Crystal, Method, Remark, Valence-band edge of the first layer above that of the second layer [eV]
junction between GaAs0.875Sb0.125 and InAs0.6875P0.3125 (substrate: InP(110)), ML-HSE06 + spin-orbit coupling, this method failed a lab check, 0.20